Estimates for ideal, clean interfaces

1. R-3 La4Ti3O12(01-12) on Fdd2 PdF4(100): ML-estimated r2SCAN+rVV10 work of interfacial separation 2.05 J m⁻²
2. Y (0001) bonded to HfSi (210): ML-estimated r2SCAN+rVV10 (remark: this method has passed no lab check, and failed one on pairs that react) work of separation (WoS) 2.65 J m⁻²
3. Fm-3m InTe (100)/Pm-3m LiTl (100) interface: ML-estimated r2SCAN+rVV10 work of interfacial separation 1.03 J m⁻²
4. P6_3/mmc Co (10-11)/I4_1/amd TaBO4 (110) interface: ML-estimated r2SCAN+rVV10 (remark: this method failed a lab check: work of separation) work of interfacial separation 1.36 J m⁻²
5. Im-3m Na(111) on Cm InGa3N4(010) [wurtzite (11-20)]: ML-estimated r2SCAN+rVV10 (remark: this method failed a lab check: work of separation) work of interfacial separation 1.28 J m⁻²
6. Pm-3m Pd3Sn (100)/Fd-3m Fe3O4 (100) interface: ML-estimated r2SCAN+rVV10 work of interfacial separation 2.16 J m⁻²
7. P4/mbm Mo3B2 (201)/Pnma LaYO3 (100) interface: ML-estimated r2SCAN+rVV10 (remark: this method failed a lab check: work of separation) work of interfacial separation 2.12 J m⁻²
8. Im-3m Cr(100) on Pnma Sr2Si(001): ML-estimated r2SCAN+rVV10 (remark: this method failed a lab check: work of separation) work of interfacial separation 1.44 J m⁻²
9. P63/mmc C(0001) on Pm-3m TmMg(100): ML-estimated r2SCAN+rVV10 work of interfacial separation 1.54 J m⁻²
10. Im-3m Cs (100)/Pm-3m CoGa (110) interface: ML-estimated r2SCAN+rVV10 work of interfacial separation 0.78 J m⁻²
11. I4/mcm W5Si3(110) on P63/mmc BN(0001): ML-estimated r2SCAN+rVV10 (remark: this method failed a lab check: work of separation) work of interfacial separation 0.46 J m⁻²
12. Pb (001) bonded to MoN (10−11): ML-estimated r2SCAN+rVV10 (remark: this method has passed no lab check, and failed one on pairs that react) work of separation (WoS) 1.6 J m⁻²
13. Fm-3m NbN (100)/P6_3mc CuI (11-20) interface: ML-estimated r2SCAN+rVV10 (remark: this method failed a lab check: work of separation) work of interfacial separation 0.84 J m⁻²
14. Fm-3m AgBr (100)/P4/nmm SmSF (001) interface: ML-estimated r2SCAN+rVV10 work of interfacial separation 0.85 J m⁻²
15. Pm-3m LaSn3 (100)/Pm-3m YAg (100) interface: ML-estimated r2SCAN+rVV10 work of interfacial separation 2.65 J m⁻²
16. Fm-3m Cu (111)/I-42m V3S (100) interface: ML-estimated r2SCAN+rVV10 work of interfacial separation 2.9 J m⁻²